Machine-learning estimates, not calculations

{"formula": "Si", "case": "complex of substitutional Ag and substitutional In (Ag(Si)–In(Si))", "xc": "ML-DFT-HSE06", "binding energy (positive means attraction) for neutral defects [eV]": 1.4}
{"formula": "α-quartz SiO2", "sg": "P3221", "case": "interstitial Li next to interstitial Li", "xc": "surrogate DFT-HSE06", "binding energy (positive means attraction) for Li(i)^- + Li(i)^+ → (Li(i)–Li(i))^0 [eV]": 2.42}
{"formula": "m-HfO2", "case": "complex of a Na-for-Hf substitution and an Y-for-Hf substitution (Na(Hf)–Y(Hf))", "xc": "ML-estimated DFT-HSE06", "binding energy (positive means attraction) for Na(Hf)^+ + Y(Hf)^- → (Na(Hf)–Y(Hf))^0 [eV]": 0.63}
{"formula": "AlN", "case": "complex of an As-for-N substitution and a Se-for-N substitution (As(N)–Se(N))", "xc": "ML-DFT-HSE06", "binding energy (positive means attraction) for As(N)^+ + Se(N)^+ → (As(N)–Se(N))^2+ [eV]": -0.14}
{"formula": "monoclinic Ga2O3", "case": "complex of a Mo-for-Ga substitution and a Zr-for-Ga substitution (Mo(Ga)–Zr(Ga))", "xc": "estimated DFT-HSE06", "binding energy (positive means attraction) for neutral defects [eV]": 0.08}
{"formula": "4H-SiC", "sg": "P63mc", "case": "Be on Si's site next to interstitial Mn", "xc": "surrogate DFT-HSE06", "binding energy (positive means attraction) for neutral defects [eV]": 4.92}
{"formula": "zinc-blende ZnS", "sg": "F-43m, #216", "case": "complex of a Fe-for-Zn substitution and a Co interstitial defect (Fe(Zn)–Co(i))", "xc": "ML-predicted DFT-HSE06", "binding energy (positive means attraction) for Fe(Zn)^0 + Co(i)^0 → (Fe(Zn)–Co(i))^0 [eV]": 0.69}
{"formula": "θ-Al2O3", "sg": "C2/m", "case": "vacancy of O next to interstitial vanadium (V, which isn't a vacancy)", "xc": "surrogate DFT-HSE06", "binding energy (positive means attraction) for Vac(O)^0 + vanadium(i)^+ → (Vac(O)–vanadium(i))^+ [eV]": 1.04}
{"formula": "wurtzite GaN", "sg": "P63mc", "case": "Mg on Ga's site next to interstitial vanadium (V, which isn't a vacancy)", "xc": "surrogate DFT-HSE06", "binding energy (positive means attraction) for Mg(Ga)^- + vanadium(i)^+ → (Mg(Ga)–vanadium(i))^0 [eV]": 0.9}
{"formula": "monoclinic HfZrO4", "sg": "Pc, #7", "case": "complex of an Al-for-Hf substitution and a Be-for-Hf substitution (Al(Hf)–Be(Hf)), chemically ordered alloy", "xc": "surrogate DFT-HSE06", "binding energy (positive means attraction) for Al(Hf)^- + Be(Hf)^0 → (Al(Hf)–Be(Hf))^- [eV]": 1.21}
{"formula": "monoclinic InGaZnO4", "sg": "P2/m, #10", "case": "complex of a Na-for-Zn substitution and a Sc-for-Ga substitution (Na(Zn)–Sc(Ga)), chemically ordered alloy", "xc": "surrogate DFT-HSE06", "binding energy (positive means attraction) for neutral defects [eV]": 0.02}
{"formula": "GaP", "case": "complex of a F-for-P substitution and a F interstitial defect (F(P)–F(i))", "xc": "ML-DFT-HSE06", "binding energy (positive means attraction) for F(P)^2+ + F(i)^- → (F(P)–F(i))^+ [eV]": 2.54}